ML-DFT-r2SCAN predicts that amorphous SiO2/HfO2 with an oxide layer of 50% Li and 50% Sr (remark: a learned potential made the glass; this method failed a lab check; the HfO2 is largely crystalline) has a threshold shift of -1.048 V.

ML-DFT-r2SCAN predicts that amorphous SiO2/HfO2 with an oxide layer of P (remark: a learned potential made the glass; this method failed a lab check; the HfO2 is largely crystalline) has a threshold shift of -0.478 V.

ML-DFT-r2SCAN gives a-SiO2/(Ba,Yb)O_x/a-HfO2 (interlayer with Ba:Yb = 50:50 and 10.9×10¹⁴ cations cm⁻²) (remark: a learned potential made the glass; this method failed a lab check; the HfO2 is largely crystalline) a threshold shift of -0.917 V.

ML-DFT-r2SCAN predicts that an amorphous SiO2/HfO2 gate stack with 75% Sr–25% Ti oxide dipole layer (remark: a learned potential made the glass; this method failed a lab check; the HfO2 is largely crystalline) has a threshold shift of -0.921 V.